Estimated by a model fitted to DFT

Task: estimate the ML-predicted HSE06 result for the N_P substitutional defect immediately neighbouring Cl on the P sublattice in zinc-blende InP.
Answer: binding energy (positive if they attract) (Cl_P(0) + N_P(0) → Cl_P–N_P(0)) 0.27 eV